Predictions of a model fitted to DFT for real and hypothetical materials

With ML-r2SCAN with HSE06's shift, we obtain for melt-quenched amorphous Si26.8Al12.1O39.7N21.4 (remark: a learned potential made the glass; this method failed a lab check) an estimated Tauc band gap of 5.5 eV.
Calculations on ZnTiO3 (R-3c) with ML-r2SCAN yield an estimated VBM–CBM gap of 2.8 eV.